Cd1 K2 Sb2 Sr1 in Pmc2_1 was studied in ML-r²SCAN and r²SCAN+rVV10, where its total (electronic + ionic) dielectric constant equals 14.3. Within ML-r²SCAN with HSE06's shift, glassy Se32Te37W31 (remark: a learned potential made the glass; this method failed a lab check) is found to have an estimated Tauc optical gap of 1.43 eV. an In0.6875Al0.3125As0.75P0.25/In0.5625Ga0.4375As0.1875Sb0.8125 heterostructure on a (001) GaSb substrate was studied in ML-HSE06 + SOC (remark: this method failed a lab check), where its valence band lineup (In0.6875Al0.3125As0.75P0.25 measured from In0.5625Ga0.4375As0.1875Sb0.8125) equals -0.73 eV. Within ML-r2SCAN, Dy2 Mn4 Se10 Si1 Y3 in P2_1/m (remark: without LO-TO splitting) is found to have a highest-frequency Γ mode without LO–TO splitting of 329 1/cm. Within an ML model of a learned potential, glassy Ga5Ge29Se66 is found to have a mass per unit volume of 4.06 g/cm³. Within ML-HSE06, glassy Si0.83Al0.15Sr0.02O1.905 (remark: a learned potential made the glass) is found to have an estimated gap with tail states of 6.03 eV. KTaO3/La0.5Y0.5LuO3 on KTaO3(001) was studied in an ML model of a dielectric-dependent hybrid + SOC (remark: this method failed a lab check), where its conduction band lineup (La0.5Y0.5LuO3 measured from KTaO3) equals 3.27 eV. Within ML-r2SCAN, Ti3Co4Al in P4/mmm is found to have an estimated energy band gap of 0.00 eV. Al1 Co8 Ge8 Ta7(310) surface in F-43m was studied in an ML model of the study of adsorption in HSE06 (starting from r²SCAN's structures), where its HSE06-calculated sulfur adsorption energy ΔE_S equals -2.89 eV. Ba1 Cu1 O7 Po2 in P2_1 was studied in ML-r2SCAN (remark: without LO-TO splitting), where its highest-frequency Γ mode without LO–TO splitting equals 664 1/cm. MgCu2/CdS (10-10) was studied in ML-r²SCAN with HSE06 band edges (remark: this method failed a lab check), where its φ_Bn equals 0.06 eV. A dilute solid solution of rhodium in fcc Ga was studied in ML-r2SCAN, where its solution energy relative to the elemental solute equals -1.31 eV.